Estimates, from a fitted model

For each compound: ML-estimated band gap [electron-volts]; ML-estimated Debye temperature [kelvins]; ML-estimated bulk modulus [GPa]; ML-estimated volume per atom V₀ [Å³ per atom]; ML-estimated formation enthalpy per atom [eV/atom]
Hg2.55Pb0.45AsSe4I 1.89 134 25.6 29 -0.26
K3Ba(BO2)5 4.61 335 37.5 14.0 -2.69
La4Fe(PrSe5)2 0.92 224 63 26 -2.00
Ho0.13Er0.87VO4 3.70 420 137 13.2 -3.19
cubic Zn0.86Mn0.14S [F-43m, no. 216] 3.49 322 75 20 -1.02
Li8N2S 2.77 670 50 11.1 -0.73
Yb1.84Sm0.16S3 2.00 263 77 23 -2.18
In0.19Ga0.81P 2.25 406 82 21 -0.48
NaAlSnTe4 1.22 141 16.6 34 -0.54
tetragonal Lu0.91Eu0.09PO4 [I4_1/amd, no. 141] 8.30 484 167 11.7 -3.39
In5RbTe12Zn4 1.54 166 25.7 33 -0.53
K2Hg2.4Cd0.6Ge2S8 2.70 182 25.7 26 -0.68
KSbI3 1.59 120 13.8 43 -0.82
Sc2WSe3O12 4.01 307 45.9 13.7 -2.01
Li2TlGa3GeSe8 2.32 211 32.2 25 -0.78
Al3HSe3O11 5.31 423 52 12.4 -1.98
CsZrAgSe3 1.13 171 32.1 28 -1.24
TlHg3As2I3 1.56 113 22.9 32 -0.27
Sr5(Ga2O5)2 3.85 392 118 13.9 -2.72
NaAlBr4 5.69 136 10.3 33 -1.57
CoTi2O4 1.30 584 173 11.1 -2.76
SrCuIrF8 2.22 251 37.6 13.7 -2.38
Al0.09Ga0.91As 1.52 342 74 23 -0.43
Ba2.3Ca0.7MoNbO8.5 3.24 364 80 14.8 -2.97